All values below are estimates from a machine-learned model of what the named method would give, not calculations or measurements. Some random noise has been added.

The ML-predicted HSE prediction for the pair binding energy (neutral pair from neutral constituents, positive means attraction) of the lithium–sulfur complex (Liᵢ–Sᵢ) in Si-I is about 0.28 eV.
Checked the ML-predicted r²SCAN relaxed work of separation (cost per unit area of detaching the film, with the impurity on the more favourable face) for the Ag(111)-on-pseudobrookite-type Ta3N5(011) interface carrying B at a coverage of 1/2 ML (remark: not checked against measurements) and got 0.8 J/m².
For the relaxed separation work (lower of the values for leaving the impurity on the film or on the substrate) for TiAl(101) on Hf-terminated orthorhombic perovskite-type SrHfO3(010) with 0.71 ML of Mg trapped beneath the film (remark: this method failed a lab check: a work of adhesion's change between two substrates), the ML-predicted r2SCAN+rVV10 value is about 1.12 J/m².
Question: For the complex formed when the Fe interstitial joins a monovacancy with three Bi substituted in its first shell in α-Ge (remark: all defects neutral), what is the interstitial-to-cluster binding energy in ML-predicted HSE? Answer: 1.0 eV.
ML-predicted r²SCAN puts the solute segregation energy (energy with the dopant at its preferred interface site less that with it in the semiconductor) for a-In0.8Nb0.2O1.7 on Si(100) with S at a site normally held by Si at the interface (remark: an idealized interface; a learned potential made the glass) at -0.80 eV.
When La on Al's site next to Ta on Al's site in wurtzite AlN (P63mc) is treated with ML-predicted HSE, the binding energy of the complex (positive = bound) for neutral pair from neutral constituents is 0.7 eV.
Based on ML-predicted HSE, the binding energy Eb (neutral pair from neutral constituents, positive means attraction) for the Pt–Co complex (Pt_i–Co_Si) in diamond cubic silicon (Fd-3m) is estimated at about 1.90 eV.
The relaxed work of separation (impurity left on the energetically preferred surface) obtained with ML-predicted r²SCAN for Cr(110) on A-type sesquioxide-type La2O3(0001) with an amount of S equivalent to 1/4 ML trapped beneath the film (remark: not checked against measurements) is 0.5 J/m².
Estimated complex binding energy (neutral pair from neutral constituents, > 0 is attractive) for a complex of a cobalt-for-silicon substitution and an oxygen interstitial (Co_{Si}–O_{i}) in 4H-CSi (P6_3mc) (ML-predicted HSE): 1.9 eV.
The entry for a sulfur interstitial paired with a platinum interstitial (S(i)–Pt(i)) in zinc-blende InP (F-43m) records the ML-predicted HSE complex binding energy for neutral defects (energy cost of separating the pair) as 1.2 eV.
We report the ML-predicted HSE E_bind (> 0 is attractive) for neutral pair from neutral constituents for F on P's site next to Zn on In's site in zinc-blende InP (F-43m) as about 1.87 eV.
ML-predicted r²SCAN interface segregation energy for Bi on the Si sublattice where ErSi meets Si(110) (remark: an idealized interface): about -1.1 eV.
Estimated work of separation (relaxed, with the impurity staying on whichever surface gives the lower energy) for TiN(001) on TiO2-terminated cubic perovskite-type SrTiO3(001) with 6.6 atoms/nm² of P between them (remark: not checked against measurements) (ML-predicted r²SCAN): 0.1 J/m².
Within ML-predicted HSE, the binding energy Eb (positive if bound) for neutral defects for a nearest-neighbor In(Si)–H(i) pair in zinc-blende Si0.5Ge0.5 (F-43m, ordered mixed crystal) comes to 1.7 eV.
For the Au<sub>Ge</sub>-F<sub>Ge</sub> associate in α-germanium, the pairing energy for neutral pair from neutral constituents (energy cost of separating the pair) at the ML-predicted HSE level of theory is 1.6 eV.
